compound & space group & system & functional & valence band maximum below the vacuum level [eV] \\
\hline
NaBe2Y3O7 & C2/c & (11-2) surface, from the bulk band edges & ML-HSE06 hybrid DFT & 6.67 \\
RaCuMo2O8 & I4mm & (100) face, from the bulk band edges & ML-HSE06 hybrid DFT & 8.50 \\
TaBO4 & I41/a & (211) face, from the bulk band edges & ML-r2SCAN meta-GGA & 7.91 \\
CuP2O7 & Fdd2 & (100) face, from the bulk band edges & ML-r2SCAN+U & 8.89 \\
Mg6TiSe8 & Fm-3m & (110) face, from the bulk band edges & ML-HSE06 hybrid DFT & 5.90 \\
Na2LaBiSe4 & P2/m & (001) surface, from the bulk band edges & ML-HSE06 hybrid DFT & 4.16 \\
MgTiN2 & I41/amd & (100) face, from the bulk band edges & ML-HSE06 hybrid DFT & 4.55 \\
Ba3P4 & Fdd2 & (110) face, from the bulk band edges & ML-HSE06 hybrid DFT & 3.33 \\
CuF2 & Pnnm & (010) face, from the bulk band edges & ML-r2SCAN meta-GGA & 7.66 \\
CaGa2O(OH)6·2H2O & P-1 & (001) face, from the bulk band edges & ML-HSE06 hybrid DFT & 7.72 \\
CaMoO4 & P2/c & (11-1) face, from the bulk band edges & ML-r2SCAN meta-GGA & 7.69 \\
Ta2Se9 & P-1 & (1-10) face, from the bulk band edges & ML-HSE06 hybrid DFT & 5.29 \\
CaSi(AsO4)2 & C2/m & (021) face, from the bulk band edges & ML-HSE06 hybrid DFT & 9.19 \\
Lu(SeO3)F & P21/m & (101) surface, from the bulk band edges & ML-HSE06 hybrid DFT & 8.02 \\
Li2AgAs & Pnma & (112) surface, from the bulk band edges & ML-HSE06 hybrid DFT & 4.05 \\
SrCa2O3 & Immm & (110) face, from the bulk band edges & ML-HSE06 hybrid DFT & 4.56 \\